None of the values below was calculated or measured; each is a machine-learned estimate of what the named method would yield. Some random noise has been added.

For As on a host lattice site located at the Si(001)/Sc2Pt boundary (remark: an idealized interface), the ML-predicted r2SCAN segregation energy per atom (most stable interface position minus a position inside the semiconductor) is about -0.55 eV.
As for the nearest-neighbour pair of one Pt atom in place of a host Si atom and Bi at a site normally held by Si in SiGe, ordered as zinc blende (the real alloy is random), the neutral complex binding energy with ML-predicted HSE06 comes out at about 1.2 eV.
The predicted interfacial segregation energy (energy at the preferred interface site, taking the semiconductor interior as zero) for Ge substituting for Si where Nb3Sn (relaxed from COD 1523423) meets Si(001) (remark: an idealized interface), using ML-predicted r2SCAN, is about -0.3 eV.
Within ML-predicted HSE06, the defect binding energy (pair and separate parts all uncharged, positive means bound) for the Fe-on-Si substitution next to Ti at an interstitial site in Si comes to 2.2 eV.
In ML-predicted HSE06, the association energy (energy released on pairing, with all species neutral) associated with substitutional Cl on the Se site as a nearest neighbour of Ni on the Mo sublattice in monolayer MoSe2 is 2.33 eV.
For reference, the ML-predicted r2SCAN solute segregation energy (energy with the dopant at its preferred interface site less that with it in the semiconductor) for N on a host lattice site at the interface between HfH2 and Si(001) (remark: an idealized interface) is -2.71 eV.
Applied to a single Al interstitial placed at the Nb (bcc)-on-Si(001) interface (remark: an idealized interface), ML-predicted r2SCAN gives the dopant segregation energy as -2.4 eV.
The ML-predicted HSE06 number for the pair binding energy (energy of the isolated neutral defects minus that of the neutral pair) of one Ta atom in an interstitial position directly beside P occupying one Si site in orthorhombic Si2N2O is 3.37 eV.
ML-predicted r2SCAN+rVV10 puts the interfacial work of separation for an interface holding 4.1e14 atoms/cm² of Mn between Ag(001) and Ta-ended 211 MAX-type Ta2AlC(0001) (remark: this method has passed no lab check, and failed one on pairs that react) at 2.91 J/m².
For rock salt-type KBr(001) coated with Tl(0001), with 8.6 atoms/nm² of B at the boundary (remark: this method failed a lab check: a work of adhesion's change between two substrates), we find the ML-predicted r2SCAN+rVV10 relaxed film-substrate work of separation to be 0.2 J/m2.
For the nearest-neighbour configuration of the Ni_Si substitutional defect and interstitial N in silicon, the ML-predicted HSE06 pair binding strength (energy by which the neutral pair lies below its separate neutral constituents) is about 1.2 eV.
In the case of the Zr/Si(111) interface with Se occupying one Si site (remark: an idealized interface), the dopant segregation energy from ML-predicted r2SCAN is -2.9 eV.
With exchange and correlation described by ML-predicted HSE06, the pair stabilization energy (energy saved by combining two neutral defects into a neutral complex) for a single La atom replacing Ce and an interstitial Au atom on neighbouring sites in CeO2 is 0.57 eV.
The ML-predicted r2SCAN result for the work of separation after relaxation of Zn(0001) in contact with Al2O3(0001) (corundum structure) across an interface containing Cl at an areal density of 8.9 nm^-2 (remark: not checked against measurements) is 0.71 J/m2.
Density functional theory with ML-predicted r2SCAN+rVV10 puts the interfacial work of separation for Ir(111) on rock salt-type KCl(001) with H at an areal density of 13.4 nm^-2 where the two meet (remark: this method failed a lab check: a work of adhesion's change between two substrates) at 0.3 J/m².
The defect-defect binding energy for one B atom in an interstitial position and an interstitial Na atom in adjacent positions in the SnO (P4/nmm) lattice (remark: all defects neutral), according to ML-predicted HSE06, is 1.1 eV.
ML-predicted r2SCAN predicts the segregation energy (energy change on moving the dopant from inside the semiconductor to its most stable interface site) for the TiSi2/Ge(111) interface with In on a host lattice site (remark: an idealized interface) to be -0.54 eV.
Applied to the Fe-on-B substitution as a nearest neighbour of an extra Nb atom between lattice sites in BAs (F-43m), ML-predicted HSE06 gives the complex binding energy (sum of the two neutral formation energies minus that of the neutral pair) as 1.2 eV.
